| Compound | Space group | Theory | Remark | Result |
|---|---|---|---|---|
| (110) IrRh surface | No. 227 | ML-r2SCAN | - | work function φ 4.9 eV |
| Ga0.0625Al0.9375As/GaP0.4375As0.5625 heterostructure, strained to GaAs (001) | - | ML-HSE06+SOC | this method failed a lab check | ΔE_c (GaAs0.5625P0.4375 relative to Al0.9375Ga0.0625As) 0.1 eV |
| Hg0.125Mg0.875Se0.0625Te0.9375/Mg0.5Cd0.5Te heterostructure, strained to MgTe (001) | - | ML-HSE06+SOC | this method failed a lab check | ΔE_c (Cd0.5Mg0.5Te relative to Hg0.125Mg0.875Se0.0625Te0.9375) 0.0 eV |
| EuF4Fr | No. 62 | ML-r2SCAN | - | predicted E_g 0.8 eV |
| In23.7Y13.4Si2.4O60.5 glass | - | ML-r2SCAN+rVV10 | a learned potential made the glass | mass density (ρ) 6.0 g/cm3 |
| Si17.9Al15.3Y3.3O63.6 glass | - | ML-HSE06 | a learned potential made the glass | predicted E_g including tail states 5.7 eV |
| BiO6Sb3 | No. 4 | ML-r2SCAN | - | high-frequency relative permittivity 4.9 |
| Mn3N3Ta | No. 123 | ML-r2SCAN | - | predicted E_g 0.0 eV |
| Ga0.125In0.875As/In0.5625Al0.4375As0.3125Sb0.6875 heterostructure, strained to GaSb (001) | - | ML-HSE06+SOC | this method failed a lab check | ΔE_v (In0.875Ga0.125As relative to In0.5625Al0.4375As0.3125Sb0.6875) -0.3 eV |
| Fd-3m TiW(100) [bcc (100)] on P63/mmc WSe2(0001), fit 2 | - | ML-r2SCAN+rVV10 | this method failed a lab check | ideal work of separation (W_sep) 1.2 J/m^2 |
| tin-germanium-silicon-tellurium glass (2 at.% Sn, 14 at.% Ge, 11 at.% Si and 73 at.% Te) | - | ML-r2SCAN | a learned potential made the glass | zero-frequency dielectric constant 22 |
| F20KSb4Tl7 | No. 35 | ML-r2SCAN+rVV10 | - | electron effective mass 1.2 m0 |